Estimates, from a fitted model

ML-estimated highest phonon frequency [cm⁻¹]:
Co2C2Pd, 868
AuLiC2N2, 2255
WCoLa2O6, 696
La5Si2Ge2, 279
Y0.5Bi0.5IS, 317
LiMn1.1Ti0.9O4, 742
LuSmO3, 626
PrNaCs2Cl6, 262